ML estimates (not simulated directly):

ML-r2SCAN predicts that FeZn3Al9Sr6Ba [C2/m] has a reflectivity at 450 nm of 53.2 %.